Estimates for ideal, clean interfaces

rhombohedral CdCl2(0001) covered by orthorhombic AuSn4(110); estimated r²SCAN+rVV10 (remark: this method failed a lab check: work of separation); work of separation: 0.19 J/m²